Surrogate-model predictions

| crystal | space group | case | functional | remark | result |
|---|---|---|---|---|---|
| 4H-SiC | - | Cl_i-H_i complex | ML-predicted HSE06 | - | stabilization energy of the pair in Cl_i(-1) + H_i(-1) → Cl_i–H_i(-2) 0.09 eV |
| monoclinic HfO2 | - | substitutional In on the Hf site directly beside the Si_O substitutional defect | ML-HSE06 | shallow levels aren't counted | energy of the -2/-3 transition below the conduction band bottom 1.99 eV |
| β-Ga2O3 | C2/m | extra, interstitial Ga atom beside Sr on the Ga site | estimated HSE06 | shallow levels aren't counted | +2/0 charge-state transition energy above the VBM 4.03 eV |
| Si | Fd-3m | 0 state of Mg on interstitial sites, diamond-cubic | ML-estimated HSE06 | - | migration barrier 1.24 eV |
| Hf0.5Zr0.5O2 in hafnia's polar orthorhombic form, with Hf and Zr in alternate (001) planes | - | B on Hf's site next to Cd on Zr's site | ML-predicted HSE06 | shallow levels aren't counted | transition level above valence band (-3/-5) 5.48 eV |
| B4 ZnO | - | Si_O-Ti_Zn pair | surrogate HSE06 | - | energy released by the reaction Si_O(0) + Ti_Zn(+2) → Si_O–Ti_Zn(+2) 0.39 eV |
| hexagonal La2O3 | P-3m1 | Mn_La-Si_La pair | ML-predicted HSE06 | shallow levels aren't counted | transition level for +2/+1 relative to the VBM 1.61 eV |
| α-quartz SiO2 | P3221 | Si monovacancy and one Ca atom in place of a host Si atom on neighbouring sites | surrogate HSE06 | - | binding energy evaluated at the valence band's top 4.36 eV |
| wurtzite GaN | P63mc | nearest-neighbor pair of a Cu_i interstitial and substitutional nitrogen on the gallium sublattice | ML-estimated HSE06 | shallow levels aren't counted | transition level above valence band (0/-1) 3.05 eV |
| wurtzite AlN | - | substitutional I on the N site next to an interstitial Ni atom | ML-predicted HSE06 | - | complex binding energy, I_N(0) + Ni_i(-1) → I_N–Ni_i(-1) 0.81 eV |
| α-Al2O3 | - | F substituting for O adjacent to Sn at a site normally held by Al | estimated HSE06 | shallow levels aren't counted | ε(0/-2) above the valence band maximum 7.22 eV |
| c-In2O3 | - | nearest-neighbor pair of an O_i interstitial and a Br_O substitution | ML-predicted HSE06 | shallow levels aren't counted | depth of the +1/-1 level below the CBM 0.65 eV |